These calculated values have been blurred a little, so none is exact

formula; symmetry; case; theory; E_B (neutral) [eV]
diamond cubic Si; Fd-3m; Ge on Si's site next to interstitial Li; approximate HSE06; 0.03